Estimates for ideal, clean interfaces

With ML-estimated r²SCAN+rVV10, we obtain for hexagonal titanium(0001) grown on orthorhombic molybdenum diphosphide (010) a W_sep of 4.6 J/m2. Calculations on D022 NbGa3(101) grown on orthorhombic disilicon dinitride oxide (110) with ML-estimated r²SCAN+rVV10 (remark: this method failed a lab check: work of separation) yield a W_sep of 1.8 J/m2. With ML-estimated r²SCAN+rVV10, we obtain for Imma Zn2SnO4(010) [spinel (110)] on F-43m ZrCoBi(110) a W_sep of 3.2 J/m2. Calculations on calcium(111) on a C54-structured titanium disilicide (001) substrate with ML-estimated r²SCAN+rVV10 (remark: this method has passed no lab check, and failed one on pairs that react) yield a W_sep of 1.8 J/m2. Calculations on body-centered tetragonal indium(110) grown on rhombohedral RbErO2(10-14) with ML-estimated r²SCAN+rVV10 (remark: this method failed a lab check: work of separation) yield a W_sep of 0.7 J/m2. Calculations on hexagonal Ru7B3(0001) grown on cubic YMg(100) with ML-estimated r²SCAN+rVV10 yield a W_sep of 4 J/m2. Calculations on Fm-3m LuS(100) on I-4m2 KGa3(112) with ML-estimated r²SCAN+rVV10 (remark: this method failed a lab check: work of separation) yield a W_sep of 1.2 J/m2. Calculations on P4/mmm Ba2Nb5O9(001) on Pmmn Cu3Sn(001) with ML-estimated r²SCAN+rVV10 yield a W_sep of 1.3 J/m2. With ML-estimated r²SCAN+rVV10, we obtain for I4/mmm MoSi2(101) on Im-3m Li(111) a W_sep of 2.5 J/m2. Calculations on P4/mmm NbIr(101) on Cmce P(010) with ML-estimated r²SCAN+rVV10 (remark: this method failed a lab check: work of separation) yield a W_sep of 2.6 J/m2. Calculations on Pnma ZrGe(110) on Fm-3m SrO(100) with ML-estimated r²SCAN+rVV10 (remark: this method failed a lab check: work of separation) yield a W_sep of 1 J/m2. Calculations on hexagonal holmium(0001) grown on orthorhombic ditungsten carbide (101) with ML-estimated r²SCAN+rVV10 yield a W_sep of 4.2 J/m2. Calculations on tetragonal InGaSb2(100) [zincblende (110)] grown on hexagonal CaIn2P2(0001) with ML-estimated r²SCAN+rVV10 yield a W_sep of 1.3 J/m2. Calculations on tetragonal Hf3Ge2(110) grown on tetragonal Pd4Se(001) with ML-estimated r²SCAN+rVV10 yield a W_sep of 5.1 J/m2. With ML-estimated r²SCAN+rVV10, we obtain for cubic xenon(100) grown on defect chalcopyrite zinc indium telluride (100) a W_sep of 0.2 J/m2. Calculations on Fm-3m DyH2(110) on Fd-3m ZrW2(110) with ML-estimated r²SCAN+rVV10 yield a W_sep of 2.9 J/m2. Calculations on Pnma PtSi(101) on R-3m LaCuO2(01-12) with ML-estimated r²SCAN+rVV10 (remark: this method failed a lab check: work of separation) yield a W_sep of 1.2 J/m2. Calculations on tetragonal titanium aluminide (110) grown on cubic cadmium sulfide (110) with ML-estimated r²SCAN+rVV10 (remark: this method failed a lab check: work of separation) yield a W_sep of 1.5 J/m2. Calculations on P-3m1 Ag2F(01-11) on P-3m1 TiSe2(0001) with ML-estimated r²SCAN+rVV10 yield a W_sep of 0.7 J/m2. Calculations on gallium(010) on a lanthanum gallate (100) substrate with ML-estimated r²SCAN+rVV10 (remark: this method failed a lab check: a work of adhesion's change between two substrates) yield a W_sep of 1.2 J/m2. Calculations on α-Ta(110) grown on hexagonal samarium(0001) with ML-estimated r²SCAN+rVV10 yield a W_sep of 3.1 J/m2. Calculations on orthorhombic SrSn(111) grown on tetragonal Hf3Ge2(111) with ML-estimated r²SCAN+rVV10 yield a W_sep of 1.7 J/m2. Calculations on Pm-3m YbIn(111) on P42/mnm TiO2(101) with ML-estimated r²SCAN+rVV10 (remark: this method failed a lab check: work of separation) yield a W_sep of 1.8 J/m2. With ML-estimated r²SCAN+rVV10, we obtain for orthorhombic Ru5Si3(100) grown on trigonal AgScSe2(10-10) (remark: this method failed a lab check: work of separation) a W_sep of 2.3 J/m2.